Output of a DFT surrogate for known or invented materials

ML-r²SCAN+U run on cubic TeAl2O4 [Fd-3m, no. 227], (411) facet, from the bulk band edges finished: ionisation energy = 5.4 eV
ML-HSE run on orthorhombic BaTe3S6 [Cmc2_1, no. 36], (100) facet, from the bulk band edges finished: ionisation energy = 5.4 eV